Task: estimate the ML-r²SCAN result for the largely disordered La3Ir/a-HfO2 interface, with 7 O/nm² at the interface (remark: a learned potential made the glass; this method failed a lab check).
Answer: gate electrode EWF 3.33 eV

Q: What does ML-r2SCAN+rVV10 give for cubic NaF(100)/rhombohedral ZnSnF6(01-12) (remark: this method failed a lab check)?
A: The work of separation (WoS) is 0.15 J/m^2.

Q: What does ML-r²SCAN give for the (110) surface of Ti7Ir6Cu3N3 [Pm-3m]?
A: The surface energy is 2.34 J/m^2.

Task: estimate the ML-r2SCAN+rVV10 result for MgWMo2Se6 [Fmm2].
Answer: estimated energy gap 1.02 eV

Task: estimate the ML-r²SCAN result for Y2Cu7GePd13 [Immm].
Answer: plasma frequency ω_p 3.60 eV

Task: estimate the ML-r²SCAN result for amorphous Zr–Si–O–N (34.8 at.% Zr, 2.6 at.% Si, 38.2 at.% O and 24.4 at.% N) (remark: a learned potential made the glass).
Answer: static relative permittivity ε_r 27.2

Q: What does ML-r²SCAN give for amorphous SiO2/HfO2 with an oxide layer of 75% Sr and 25% Ge (remark: a learned potential made the glass; this method failed a lab check; the HfO2 is largely crystalline)?
A: The change in threshold voltage is -0.923 V.

Task: estimate the ML-HSE06 result for NaBi4Mg2Te4F9 [Cmc21].
Answer: ΔE_f -2.03 eV/atom

Task: estimate the ML-r²SCAN result for Ca3Ru5Ag [P-62m].
Answer: ΔE_f 0.06 eV/atom

Task: estimate the ML-r²SCAN result for HfZrAuZn [Amm2].
Answer: plasma frequency ω_p 3.54 eV

Task: estimate the ML-r2SCANh result for Na2AgAs [Cmcm] (remark: without LO-TO splitting).
Answer: maximum zone-center phonon frequency (no LO-TO splitting) 248 cm-1

Task: estimate the ML-DD-RSH-CAM result for molybdenum incorporated on the vanadium sublattice in ScVO4 (scandium vanadate) [I41/amd] (remark: further charges may be stable).
Answer: E(+1/0) - E_VBM 4.33 eV

Task: estimate the ML-RPBE result for the (131) surface of Y6AgGa5 [Cmmm].
Answer: ΔE_H (RPBE) -0.74 eV

Task: estimate the ML-r2SCANh result for Mn2ZrC6O6N6 [R-3].
Answer: ε_∞ 2.68

Task: estimate the ML-r²SCAN result for ZnSnO3 [R-3].
Answer: high-frequency dielectric constant ε_∞ (r2SCAN) 4.23

Task: estimate the ML-r2SCAN+rVV10 result for amorphous ZrSeS (atomic ratio Zr:Se:S = 34:22:44) (remark: a learned potential made the glass).
Answer: tensile modulus 56 GPa